Compound; Space group; Method; Result
monoclinic MgCa3Na2GeTe7; #4; ML-r2SCAN+rVV10; cohesive energy 3.53 eV/atom
triclinic C11H8AtN3O2; #2; ML-r2SCAN+rVV10 shifted to the HSE06 gap; onset of direct absorption at 10 per μm 3.18 eV
monoclinic sodium lithium zirconium selenide NaLiZrSe3; #14; ML-r2SCAN+rVV10 shifted to the HSE06 gap; refractive index at 589 nm (along c) 3.22
monoclinic lithium ruthenium oxide LiRuO2; #10; ML-r2SCAN shifted to the HSE06 gap; refractive index at 589 nm 3.32